The (211) surface plane of Sr6VPo2 (No. 225) was studied in ML-r2SCAN+rVV10, where its workfunction equals 2.63 eV.